EuGa (C2/m) by ML-DFT (r2SCAN) -> plasma frequency 2.11 eV
AgDy2ScS5 (Cmc21) by ML-DFT (r2SCAN) -> shear modulus 35.5 GPa
La3AlO6 (Cmc21), neutral vacancy on the oxygen sublattice (V_O), at the O-rich extreme by ML-DFT (r2SCAN) -> formation energy 6.62 eV
elemental phosphorus (P) (Cmce), dilute substitutional iridium dopant (Ir_P) by ML-r2SCAN+rVV10 -> heat of solution from its element 1.14 eV
CaZr(SO4)3 (R3c), T/K = 300 by ML-DFT (r2SCAN) -> isotopically pure lattice thermal conductivity 0.69 W/(m K)
ZrSc3Te2 (Cmcm) by ML-r2SCAN+rVV10 -> shear modulus 44.6 GPa
film of cubic KCl (100) on hexagonal AlN (10-10), coincidence cell 4 by ML-r2SCAN+rVV10 (remark: this method failed a lab check) -> work of separation 0.61 J/m²
cubic LaRu2 (100)/rhombohedral ZnSnO3 (11-20) by ML-r2SCAN+rVV10 with HSE06 band edges (remark: this method failed a lab check) -> electron barrier -0.28 eV